Calculated results with some random noise added

We ran approximate HSE06 on S on O's site next to Ti on Hf's site in monoclinic HfO2 (space group P21/c) and found that its transition level above valence band (0/-1) is 3.96 eV.